Estimated by a model fitted to DFT

alpha-GaN, C_{Ga}–Fᵢ pair by estimated HSE06 hybrid DFT → E_bind (energy cost of separating the pair) for C_{Ga}⁺ + Fᵢ⁻ ⇌ (C_{Ga}-Fᵢ)⁰ 1.48 eV
zinc blende CdTe, Si_{Te}–Sn_{Cd} pair by ML-HSE06 hybrid DFT → E_bind (energy cost of separating the pair) for Si_{Te}²⁻ + Sn_{Cd}²⁺ ⇌ (Si_{Te}-Sn_{Cd})⁰ 1.72 eV
bixbyite In₂O₃, As_{In}–Ga_{In} pair by ML-predicted HSE06 hybrid DFT → E_bind (energy cost of separating the pair) for As_{In}²⁺ + Ga_{In}⁰ ⇌ (As_{In}-Ga_{In})²⁺ 0.17 eV
β-N₄Si₃, As_{N}–Te_{N} pair by estimated HSE06 hybrid DFT → E_bind (energy cost of separating the pair) for n-type limit, EF = Ec 0.35 eV
α-quartz O₂Si (P3₂21), As_{Si}–Sr_{Si} pair by ML-predicted HSE06 hybrid DFT → E_bind (energy cost of separating the pair) for neutral pair from neutral constituents 3.89 eV
monoclinic HfO₂, Li_{Hf}–Nᵢ pair by ML-estimated HSE06 hybrid DFT → E_bind (energy cost of separating the pair) for Li_{Hf}³⁻ + Nᵢ²⁺ ⇌ (Li_{Hf}-Nᵢ)⁻ 3.16 eV
β-Ga₂O₃, Te_{O}–Liᵢ pair by surrogate HSE06 hybrid DFT → E_bind (energy cost of separating the pair) for n-type limit, EF = Ec 0.2 eV
zinc-blende GaAs (F-43m), Cd on Ga's site next to a vacancy of As by surrogate HSE06 hybrid DFT → E_bind (energy cost of separating the pair) for Cd_{Ga}⁻ + V_{As}³⁺ ⇌ (Cd_{Ga}-V_{As})²⁺ 1.29 eV